amorphous germanium gallium zinc oxide (Ge0.62Ga0.29Zn0.09O1.765); ML-r2SCAN with HSE06's shift (remark: a learned potential made the glass; this method failed a lab check); predicted Tauc gap 3.8 eV
Sc3Mo2Si3Sn(0001) surface (P63/mcm); ML-r2SCAN meta-GGA; work function 4.2 eV